Estimated by a model fitted to DFT

We ran ML-predicted r²SCAN+rVV10 on the hexagonal Nb5N6 (0001)/cubic ScS (100) interface and found that its interfacial work of separation is 1.31 J/m^2.